Estimates for ideal, clean interfaces

## cubic Al(111) grown on cubic TiTc(111)
ML-predicted r2SCAN+rVV10 results
ideal work of separation (W<sub>sep</sub>): 4.3 J/m^2

## cubic Ti<sub>3</sub>InN(111) grown on trigonal CaI<sub>2</sub>(0001)
ML-predicted r2SCAN+rVV10 results
remark: this method failed a lab check: work of separation
ideal work of separation (W<sub>sep</sub>): 0.3 J/m^2

## cubic Ir(100) grown on cubic BP(110)
ML-predicted r2SCAN+rVV10 results
remark: this method failed a lab check: work of separation
ideal work of separation (W<sub>sep</sub>): 4.7 J/m^2

## cubic LuMg(110) grown on cubic ZnTe(110)
ML-predicted r2SCAN+rVV10 results
remark: this method failed a lab check: work of separation
ideal work of separation (W<sub>sep</sub>): 1.6 J/m^2

## orthorhombic PdS<sub>2</sub>(001) grown on GaSe(0001) (P-6m2)
ML-predicted r2SCAN+rVV10 results
ideal work of separation (W<sub>sep</sub>): 0.3 J/m^2

## cubic BaNbO<sub>3</sub>(100) grown on cubic Ta(111)
ML-predicted r2SCAN+rVV10 results
ideal work of separation (W<sub>sep</sub>): 3.2 J/m^2

## cubic Rh(110) grown on monoclinic Sr<sub>2</sub>Ru<sub>3</sub>O<sub>10</sub>(100)
ML-predicted r2SCAN+rVV10 results
ideal work of separation (W<sub>sep</sub>): 2.1 J/m^2

## orthorhombic Ca<sub>2</sub>SnO<sub>4</sub>(010) grown on tetragonal SnO<sub>2</sub>(100)
ML-predicted r2SCAN+rVV10 results
ideal work of separation (W<sub>sep</sub>): 1.1 J/m^2

## cubic SrHg(110) grown on cubic GaP(110)
ML-predicted r2SCAN+rVV10 results
remark: this method failed a lab check: work of separation
ideal work of separation (W<sub>sep</sub>): 1.6 J/m^2

## hexagonal Tb(0001) grown on cubic ZrIr<sub>3</sub>(111)
ML-predicted r2SCAN+rVV10 results
ideal work of separation (W<sub>sep</sub>): 4.1 J/m^2

## cubic Pd(100) grown on cubic Pt(111)
ML-predicted r2SCAN+rVV10 results
ideal work of separation (W<sub>sep</sub>): 3.7 J/m^2

## cubic Pt(110) grown on cubic ThRh<sub>3</sub>(110)
ML-predicted r2SCAN+rVV10 results
ideal work of separation (W<sub>sep</sub>): 5 J/m^2

## cubic AgBr(111) grown on cubic GaAs(111)B
ML-predicted r2SCAN+rVV10 results
ideal work of separation (W<sub>sep</sub>): 1 J/m^2

## orthorhombic NbB(010) grown on monoclinic Pt<sub>3</sub>Si(10-1)
ML-predicted r2SCAN+rVV10 results
ideal work of separation (W<sub>sep</sub>): 4.9 J/m^2

## I-42d ZnSnAs2(110) on Fm-3m PbF2(110)
ML-predicted r2SCAN+rVV10 results
ideal work of separation (W<sub>sep</sub>): 0.7 J/m^2

## cubic ScPt<sub>3</sub>(110) grown on tetragonal ZnSnAs<sub>2</sub>(110)
ML-predicted r2SCAN+rVV10 results
remark: this method failed a lab check: work of separation
ideal work of separation (W<sub>sep</sub>): 3.1 J/m^2

## Sn(100)–La<sub>2</sub>SiO<sub>5</sub>(−101) interface
ML-predicted r2SCAN+rVV10 results
remark: this method failed a lab check: a work of adhesion's change between two substrates
separation work: 0.5 J/m^2

## orthorhombic CaTi<sub>2</sub>O<sub>4</sub>(001) grown on orthorhombic Pd<sub>2</sub>B(101)
ML-predicted r2SCAN+rVV10 results
ideal work of separation (W<sub>sep</sub>): 2.1 J/m^2

## Fm-3m YB12(110) on Pm-3m YbHg(110)
ML-predicted r2SCAN+rVV10 results
ideal work of separation (W<sub>sep</sub>): 3 J/m^2

## I4/mmm BaO2(001) on I41/a CaZnF4(001)
ML-predicted r2SCAN+rVV10 results
ideal work of separation (W<sub>sep</sub>): 0.7 J/m^2

## cubic MgSe<sub>2</sub>(110) grown on cubic SnF<sub>3</sub>(100)
ML-predicted r2SCAN+rVV10 results
ideal work of separation (W<sub>sep</sub>): 0.8 J/m^2

## Pm-3m YPd3(100) on Pnnm OsP2(101)
ML-predicted r2SCAN+rVV10 results
remark: this method failed a lab check: work of separation
ideal work of separation (W<sub>sep</sub>): 3.4 J/m^2

## tetragonal AgInSe<sub>2</sub>(110) grown on tetragonal Cu<sub>2</sub>CdSiTe<sub>4</sub>(110)
ML-predicted r2SCAN+rVV10 results
ideal work of separation (W<sub>sep</sub>): 0.7 J/m^2

## Pbcm TlF(100) on Fm-3m KF(100)
ML-predicted r2SCAN+rVV10 results
ideal work of separation (W<sub>sep</sub>): 0.2 J/m^2

## cubic NdZn(100) grown on monoclinic GdNbO<sub>4</sub>(110)
ML-predicted r2SCAN+rVV10 results
remark: this method failed a lab check: work of separation
ideal work of separation (W<sub>sep</sub>): 1.7 J/m^2

## Im-3m Ta(110) on P6/mmm YGa2(11-20)
ML-predicted r2SCAN+rVV10 results
ideal work of separation (W<sub>sep</sub>): 3.4 J/m^2

## R-3m NaErS2(0001) on Pnma YCuS2(001)
ML-predicted r2SCAN+rVV10 results
ideal work of separation (W<sub>sep</sub>): 0.7 J/m^2

## Cmcm InI(010) on P42/mnm MgSb2O6(100)
ML-predicted r2SCAN+rVV10 results
ideal work of separation (W<sub>sep</sub>): 0.5 J/m^2

## hexagonal Nb<sub>2</sub>GaC(0001) grown on cubic YB<sub>12</sub>(111)
ML-predicted r2SCAN+rVV10 results
ideal work of separation (W<sub>sep</sub>): 8.2 J/m^2

## tetragonal Hf<sub>5</sub>Te<sub>4</sub>(110) grown on cubic Ra(110)
ML-predicted r2SCAN+rVV10 results
ideal work of separation (W<sub>sep</sub>): 0.8 J/m^2

## orthorhombic Ni<sub>2</sub>Si(001) grown on tetragonal RbAlF<sub>4</sub>(100)
ML-predicted r2SCAN+rVV10 results
remark: this method failed a lab check: work of separation
ideal work of separation (W<sub>sep</sub>): 0.5 J/m^2

## P21/c MoO2(010) on R-3 MgPdF6(01-12)
ML-predicted r2SCAN+rVV10 results
remark: this method failed a lab check: work of separation
ideal work of separation (W<sub>sep</sub>): 1.6 J/m^2